# Properties predicted by machine learning for possibly hypothetical materials

Task: estimate the ML-r²SCAN+rVV10 result for a-Zn–Te (68 at.% Zn and 32 at.% Te) (remark: a learned potential made the glass).
Answer: E-modulus 47.4 GPa

Q: What does ML-r2SCAN meta-GGA give for Fe–Nb–B metallic glass (67 at.% Fe, 9 at.% Nb and 24 at.% B) (remark: a learned potential made the glass; the modulus is about 15% above a fully relaxed glass's)?
A: The E-modulus is 182 GPa.

Task: estimate the ML-r²SCAN+rVV10 result for amorphous tantalum bismuth zirconium tellurium oxide (Bi/(Ta+Bi+Zr+Te) = 0.28, Zr/(Ta+Bi+Zr+Te) = 0.15, Te/(Ta+Bi+Zr+Te) = 0.04) (remark: a learned potential made the glass).
Answer: E-modulus 80 GPa

Q: What does ML-r²SCAN+rVV10 give for a-HfAlON (32.8 at.% Hf, 4.5 at.% Al, 43.3 at.% O and 19.4 at.% N) (remark: a learned potential made the glass)?
A: The E-modulus is 164 GPa.

Q: What does ML-r²SCAN+rVV10 give for amorphous zirconium phosphorus aluminum oxide (P/(Zr+P+Al) = 0.29, Al/(Zr+P+Al) = 0.2) (remark: a learned potential made the glass)?
A: The E-modulus is 99 GPa.

Task: estimate the ML-r²SCAN+rVV10 result for amorphous B44Y26Mg23Ti7 oxide (remark: a learned potential made the glass).
Answer: E-modulus 91 GPa

Q: What does ML-r²SCAN+rVV10 give for amorphous Zr69H31 at 1.882 g/cm³ (remark: a learned potential made the glass)?
A: The E-modulus is 78 GPa.

Q: What does ML-r²SCAN+rVV10 give for amorphous aluminum tantalum oxide (Ta/(Al+Ta) = 0.23) (remark: a learned potential made the glass)?
A: The E-modulus is 142 GPa.

Task: estimate the ML-r²SCAN+rVV10 result for a-SiNaON (33.3 at.% Si, 7.8 at.% Na, 36 at.% O and 23 at.% N) (remark: a learned potential made the glass).
Answer: E-modulus 108 GPa

Task: estimate the ML-r²SCAN+rVV10 result for amorphous Nb79Ga14Si7 oxide (remark: a learned potential made the glass).
Answer: E-modulus 65 GPa

Q: What does ML-r²SCAN+rVV10 give for amorphous zinc germanium tungsten aluminum oxide (Ge/(Zn+Ge+W+Al) = 0.23, W/(Zn+Ge+W+Al) = 0.2, Al/(Zn+Ge+W+Al) = 0.13) (remark: a learned potential made the glass)?
A: The E-modulus is 69 GPa.

Task: estimate the ML-r2SCAN meta-GGA result for W–Al–Si metallic glass (48 at.% W, 46 at.% Al and 6 at.% Si) (remark: a learned potential made the glass; the modulus is about 15% above a fully relaxed glass's).
Answer: E-modulus 182 GPa

Q: What does ML-r²SCAN+rVV10 give for amorphous Al83H10O7 at 2.123 g/cm³ (remark: a learned potential made the glass)?
A: The E-modulus is 88 GPa.

Task: estimate the ML-r2SCAN meta-GGA result for Co–Fe–Ta–B metallic glass (34 at.% Co, 25 at.% Fe, 17 at.% Ta and 24 at.% B) (remark: a learned potential made the glass; the modulus is about 15% above a fully relaxed glass's).
Answer: E-modulus 196 GPa

Task: estimate the ML-r²SCAN+rVV10 result for a-ITZO (Zn:In:Sn = 50:37:13) (remark: a learned potential made the glass).
Answer: E-modulus 105 GPa

Task: estimate the ML-r²SCAN+rVV10 result for amorphous Zn49In26Sn25 oxide (remark: a learned potential made the glass).
Answer: E-modulus 108 GPa

Q: What does ML-r2SCAN meta-GGA give for Ni–Y–Fe metallic glass (85 at.% Ni, 9 at.% Y and 6 at.% Fe) (remark: a learned potential made the glass; the modulus is about 15% above a fully relaxed glass's)?
A: The E-modulus is 115 GPa.

Q: What does ML-r²SCAN+rVV10 give for amorphous Ni50Si50 oxide (remark: a learned potential made the glass)?
A: The E-modulus is 75 GPa.

Q: What does ML-r2SCAN meta-GGA give for Fe–Co–Zr–B metallic glass (58 at.% Fe, 16 at.% Co, 10 at.% Zr and 16 at.% B) (remark: a learned potential made the glass; the modulus is about 15% above a fully relaxed glass's)?
A: The E-modulus is 152 GPa.

Task: estimate the ML-r²SCAN+rVV10 result for amorphous silicon aluminum tin oxide (Al/(Si+Al+Sn) = 0.15, Sn/(Si+Al+Sn) = 0.06) (remark: a learned potential made the glass).
Answer: E-modulus 70 GPa

Q: What does ML-r²SCAN+rVV10 give for a-ITZO (Sn:Zn:In = 37:33:30) (remark: a learned potential made the glass)?
A: The E-modulus is 113 GPa.

Q: What does ML-r²SCAN+rVV10 give for amorphous As35In27Se38 (remark: a learned potential made the glass)?
A: The E-modulus is 32.0 GPa.

Task: estimate the ML-r²SCAN+rVV10 result for amorphous Na10As4Bi46Se40 (remark: a learned potential made the glass).
Answer: E-modulus 25.5 GPa

Q: What does ML-r²SCAN+rVV10 give for amorphous lanthanum germanium silicon oxide (Ge/(La+Ge+Si) = 0.34, Si/(La+Ge+Si) = 0.3) (remark: a learned potential made the glass)?
A: The E-modulus is 72 GPa.